ML estimates

ML-r2SCAN predicts that Al3Fe12SnSb2 (P2/m, #10) has a phonon-limited resistivity at 300 K of 46.0 μΩ cm.

ML-r2SCAN gives YIr3P2 (C2/m, #12) a phonon-limited resistivity at 300 K of 90 μΩ cm.

ML-PBEsol gives BaNi2Ge (P63/mmc, #194) a phonon-limited resistivity at 300 K of 18.0 μΩ cm.

ML-PBEsol predicts that Au4BN3 (Pm-3m, #221) has a phonon-limited resistivity at 300 K of 25.0 μΩ cm.

ML-r2SCAN predicts that La2CoAl8 (P4/mmm, #123) has a phonon-limited resistivity at 300 K of 23.0 μΩ cm.

ML-r2SCAN predicts that Ta6W5Sb2 (P4/mmm, #123) has a phonon-limited resistivity at 300 K of 37.6 μΩ cm.

ML-PBEsol gives Co2Cu (Cmcm) a phonon-limited resistivity at 300 K of 3.15 μΩ cm.

ML-r2SCAN predicts that Cu3InS4 (I-42m) has a phonon-limited resistivity at 300 K of 28.0 μΩ cm.

ML-r2SCAN predicts that ScZr3 (Cmcm, #63) has a phonon-limited resistivity at 300 K of 52 μΩ cm.

ML-r2SCAN predicts that ordered TbMg0.5Zn3.5Ni3Si (Cmmm, #65) has a phonon-limited resistivity at 300 K of 19.9 μΩ cm.

ML-PBEsol + spin-orbit coupling predicts that Sc2Au3P4 (Cm, #8) has a phonon-limited resistivity at 300 K of 55 μΩ cm.

ML-r2SCAN predicts that Ba3Sr7Ca2 (P2/m) has a phonon-limited resistivity at 300 K of 59 μΩ cm.

ML-r2SCAN gives VMoRh6 (P4/mmm, #123) a phonon-limited resistivity at 300 K of 12.8 μΩ cm.

ML-PBEsol + spin-orbit coupling gives Sr2ZnGaSb2P2 (I4/mmm, #139) a phonon-limited resistivity at 300 K of 32.4 μΩ cm.

ML-r2SCAN predicts that Th6Ti7Si2N16 (P63/mmc, #194) has a phonon-limited resistivity at 300 K of 79 μΩ cm.

ML-r2SCAN gives FrCs7B8Au24 (Cmcm) a phonon-limited resistivity at 300 K of 66 μΩ cm.

ML-r2SCAN predicts that YCrC2 (P63/mmc, #194) has a phonon-limited resistivity at 300 K of 78 μΩ cm.

ML-PBEsol predicts that Al4Fe8CoPd (Pmmn) has a phonon-limited resistivity at 300 K of 22.1 μΩ cm.

ML-r2SCAN gives Sr2AgHg3 (Cm, #8) a phonon-limited resistivity at 300 K of 39.5 μΩ cm.

ML-r2SCAN gives Hf6Sc5Sb2N5 (Pmm2, #25) a phonon-limited resistivity at 300 K of 48 μΩ cm.

ML-r2SCAN gives TbAu4Zn8 (I4/mmm) a phonon-limited resistivity at 300 K of 21.3 μΩ cm.

ML-PBEsol predicts that ZnPt6Rh (R-3m) has a phonon-limited resistivity at 300 K of 21.8 μΩ cm.

ML-r2SCAN gives Np4U8Bi7N14 (P-1, #2) a phonon-limited resistivity at 300 K of 137 μΩ cm.

ML-r2SCAN predicts that Zr4NbMo5 (P212121) has a phonon-limited resistivity at 300 K of 39.8 μΩ cm.